Learned estimates of DFT results for materials that may not exist (not simulated directly):

At the ML-HSE06 level, the (11-1) face of SrCuSbTe3 (P2_1/m, no. 11) (from the bulk band edges) shows an ionization energy of 4.67 eV.
According to ML-r²SCAN+U+rVV10, the (10-10) face of KU(BO3)2 (R-3, no. 148) has an ionization energy of 5.19 eV.
At the ML-r²SCAN+rVV10 level, amorphous AlSiLaBOx (Al:Si:La:B = 38:38:19:5) (remark: a learned potential made the glass) shows a tensile modulus of 83 GPa.
According to ML-HSE06, SnMo3O8 (P6_3mc, no. 186) has an ε_inf of 5.95.
According to ML-r2SCAN, TaTi2VSn2N2 (P2_12_12_1, no. 19) has a formation enthalpy of -0.93 eV atom⁻¹.
According to ML-r²SCAN with HSE06 band edges, a C_N center in MgN2I2 (C2/m, no. 12) (remark: further charges may be stable) has a (−1/0) level relative to the valence band maximum of 2.38 eV.
At the ML-r2SCAN level, the (210) face of YRhSn (Pnma, no. 62) shows a vacuum work function of 3.77 eV.
At the ML-HSE06 level, Al on Ca's site in CaGeSiO5 (C2/c) (remark: further charges may be stable) shows a (−1/0) level relative to the valence band maximum of 5.10 eV.